Compound; Space group; Case; Method; Remark; Result
a-In10Sb4S86; -; -; ML-r2SCAN meta-GGA; a learned potential made the glass; static dielectric constant 8.5
C15H8F3NO2; Cc; (110) surface; ML-r2SCAN+rVV10; -; ionization potential 5.77 eV